Provenance: each value below was estimated by a machine-learned model emulating the named method, and none was calculated or measured. Some random noise has been added.

The ML-estimated r2SCAN data give the relaxed separation work for the Al(111)/HfO2(101) (tetragonal zirconia structure) interface after the addition of 1.1e15 atoms/cm² of H (remark: not checked against measurements) as about 1.0 J/m2.
ML-estimated r2SCAN+rVV10 | the Al3Sc(111)/Ti-ended TiB2(0001) (aluminium diboride structure) junction incorporating a sheet density of 9.7e14 N atoms per cm² (remark: this method has passed no lab check, and failed one on pairs that react) | relaxed interfacial work of separation | about 3.5 J/m2
We report the ML-estimated r2SCAN+rVV10 interfacial work of separation (both surfaces relaxed, impurity retained by the one that binds it more strongly) for the Ag(111)/α-MoB-type WB(112) interface with 12.1 F atoms per square nanometre (remark: this method has passed no lab check, and failed one on pairs that react) as 1.1 J/m2.
The relaxed adhesion energy (work per area to split the interface, minimized over which surface keeps the impurity) obtained with ML-estimated r2SCAN+rVV10 for tugarinovite-type MoO2(-101) coated with Cu(111), with B at 2.5 atoms per nm² at the boundary (remark: this method has passed no lab check, and failed one on pairs that react) is about 1.86 J/m².
Applied to the Pb(001)/Si-ended A15-type Mo3Si(110) interface with 3.0 atoms of Cl per square nanometre (remark: not checked against measurements), ML-estimated r2SCAN gives the relaxed interfacial work of separation as about 0.6 J/m².
We report the ML-estimated r2SCAN+rVV10 relaxed interfacial work of separation for a film of Ag(111) on LaOBr(001) (matlockite structure) with 4.7 Mn atoms per square nanometre at the interface (remark: this method failed a lab check: a work of adhesion's change between two substrates) as 0.5 J/m2.
For the separation energy per unit area (after relaxation, impurity kept on the side that minimizes the energy) for B-ended ReB2(0001) (rhenium diboride structure) covered first with Cl at 0.56 monolayer coverage and then with Cu(111) (remark: not checked against measurements), the ML-estimated r2SCAN value is about 0.63 J/m².
The relaxed separation energy per unit area that ML-estimated r2SCAN+rVV10 assigns to a film of Sc(0001) on sinoite-type Si2N2O(110) with a sheet density of 3.0e14 O atoms per cm² at the interface (remark: this method failed its lab check) is 2.7 J/m2.
The relaxed adhesion energy (work per area to split the interface, minimized over which surface keeps the impurity) obtained with ML-estimated r2SCAN+rVV10 for a film of Bi(0001) on C49-type TiSi2(010) with C at a dose of 5.3e14 cm^-2 at the interface (remark: this method has passed no lab check, and failed one on pairs that react) is 0.8 J/m².
Note that the ML-estimated r2SCAN relaxed film-substrate work of separation for an overlayer of Pd(001) on CrB-type VB(101) with B impurities at 8.9e14 cm⁻² at the buried interface (remark: not checked against measurements) is 3.3 J/m2.
The entry for the W(110)-on-anti-CdI2-type Nb2C(0001) interface carrying an amount of F equivalent to 1/2 ML (remark: not checked against measurements) records the ML-estimated r2SCAN separation energy per unit area (after relaxation, impurity kept on the side that minimizes the energy) as 1.0 J/m².
Entry for NiAl(110) bonded to MoB(110) (α-MoB structure) with 8.1e14 Cl atoms per square centimetre in between (remark: this method has passed no lab check, and failed one on pairs that react): ML-estimated r2SCAN+rVV10 relaxed interfacial work of separation = 0.86 J/m2.
Q: What is the ML-estimated r2SCAN+rVV10 work of separation (relaxed separated slabs minus the joined interface, per unit area, with the impurity on its preferred side) for an interface holding 5.2 atoms of F per square nanometre between Mg(0001) and MgO(001) (rock salt structure) (remark: this method failed a lab check: a work of adhesion's change between two substrates)? A: 0.8 J/m2.
Using ML-estimated r2SCAN, we find that the relaxed separation work for Ta(110) on M′-fergusonite-type YTaO4(010) with 4.7 P atoms per square nanometre trapped beneath the film (remark: not checked against measurements) is about 0.2 J/m².
If you need the film-substrate work of separation (including relaxation, with the impurity remaining on the surface where it is more stable) for the Al3Sc(111)/Al-ended Ta2AlC(0001) (211 MAX structure) boundary decorated with Al at 14.1 atoms per nm² (remark: not checked against measurements), ML-estimated r2SCAN gives 1.84 J/m2.
Checked the ML-estimated r2SCAN relaxed film-substrate work of separation for the Rh(001)/TiO2(110) (rutile structure) boundary decorated with F impurities at 3.9e14 cm⁻² (remark: not checked against measurements) and got about 1.5 J/m2.
Entry for Tl(0001) in contact with B-ended CuAl2-type W2B(001) across an interface containing Si at 1/3 monolayer coverage (remark: not checked against measurements): ML-estimated r2SCAN relaxed separation work = 1.02 J/m2.
